Machine-learning estimates, not calculations

We ran estimated DFT-HSE06 on Mg on the Si site adjacent to the N interstitial in low quartz (silicon(IV) oxide) and found that its pairing energy for (Mg_Si-Nᵢ)⁺ from Mg_Si⁰ + Nᵢ⁺ (positive means attraction) is 3.31 eV.
When the Mn interstitial adjacent to the Mn interstitial in elemental silicon is calculated with ML-predicted DFT-HSE06, the pairing energy for EF at the CBM (positive means attraction) is 1.13 eV.